These calculated values have been blurred a little, so none is exact

Crystal & Case & Functional & Reaction energy gain for Sc_Hf(-1) + Si_Hf(+1) → Sc_Hf–Si_Hf(0) [eV] \\
\hline
monoclinic HfO2 & substitutional Sc on the Hf sublattice next to Si at a Hf site & approximate HSE06 & 0.69 \\